Estimated by a model fitted to DFT

ZnSnF6 (01-12)/RbAgO (110) stack by ML-predicted r2SCAN+rVV10 -> work of separation W_sep 0.6 J m⁻²
WB (001)/Nb6C5 (021) stack by ML-predicted r2SCAN+rVV10 -> work of separation W_sep 3 J m⁻²